| formula | space group | case | method | result |
|---|---|---|---|---|
| monoclinic Rh3Mg2O8 | C2/m | neutral V_Rh, at the Rh-rich extreme | ML-r²SCAN | formation enthalpy 4.4 eV |
| cubic CuPd7(110) surface | Fm-3m | - | ML-r²SCAN | surface formation energy 1.8 J/m^2 |
| amorphous Si80Y20 oxynitride with 37% N | - | - | an ML model of a learned potential | density ρ 3.2 g/cc |
| orthorhombic Hf2AuAgLa | Imm2 | - | ML-r²SCAN | predicted bandgap 0.0 eV |